Rough figures, taken from calculations and perturbed at random.

The approximate r2SCAN+rVV10 number for the work of separation W_sep of rhombohedral AlF3(10-14) grown on tetragonal ZnSnAs2(110) is 0.8 J/m^2.
For a film of hexagonal GaN(10-10) on chalcopyrite MgGeAs2(100), we find the approximate r2SCAN+rVV10 with HSE06 band edges valence band offset Ev(GaN) − Ev(MgGeAs2) to be -1.19 eV.
For the E_seg (relative to bulk Al0.25Ga0.75N) for interfacial N-site C in the Al0.25Ga0.75N/GaN(0001) heterostructure (2.85 × 10¹⁴ atoms per square centimeter), the approximate HSE value is -0.28 eV.
The short answer is that the approximate HSE06+SOC electron SBH shift for an amorphous Zr0.50Si0.50 contact on Si (sample 2) with Sb at void site 2 of the film, next to 4 Zr and 5 Si atoms is about 0.00 eV.
With the approximate HSE functional, the metastable (−/0) acceptor level below the conduction band for Hf on In's site next to a vacancy of In in bixbyite In2O3 (Ia-3) works out to about 0.47 eV.
